| Formula | Space group | System | Method | Remark | Result |
|---|---|---|---|---|---|
| monoclinic diindium pentatelluride | Cc | S interstitial defect | an ML model of the study of a defect (r2SCAN+rVV10, against HSE06's band edges) | further charges may be stable | defect formation energy (DFE) with EF at the center of the band gap, under defect-favoring growth conditions 1.25 eV |
| Na2BaGeTe4 | I-42m | - | ML-HSE06 hybrid DFT | - | predicted energy gap 0.92 eV |
| (212)-oriented orthorhombic CoScIn surface | Pnma | - | ML-r2SCAN meta-GGA | - | surface energy γ 1.36 J m-2 |
| monoclinic SrTe3O8 | C2/c | - | ML-r2SCAN meta-GGA | - | ion-clamped dielectric constant 4.17 |
| AgScO2 | R-3m | Ag migration by the vacancy mechanism, charge: 1, path: the easiest | ML-HSE06 on a learned potential's paths | - | migration barrier 0.63 eV |
| amorphous C65B28N7 at 3.098 g/cm³ | - | - | ML-r2SCAN+rVV10 | a learned potential made the glass | formation energy per atom 0.41 eV per atom |
| V | Im-3m | dilute W solute | ML-r2SCAN meta-GGA | - | heat of solution ΔH_sol from the pure element -0.13 eV |
| (11-2)-oriented monoclinic Ba2PbSnO6 surface | C2/m | - | ML-r2SCAN meta-GGA | - | ionization energy 6.17 eV |
| monoclinic stannous fluoride | Cc | - | ML-r2SCAN+rVV10 | without LO-TO splitting | highest optical phonon frequency at Γ 455 cm⁻¹ |
| (110)-oriented cubic TlMoO3 surface | Pm-3m | - | ML-r2SCAN+rVV10 | - | surface energy γ 0.98 J m-2 |
| MgGa2Te4 | I-4 | - | ML-r2SCAN meta-GGA | - | ion-clamped dielectric constant (r²SCAN) 7.60 |
| triclinic C7H5NdO7Se | P-1 | - | ML-HSE06 hybrid DFT | 4f levels left out | predicted energy gap 4.01 eV |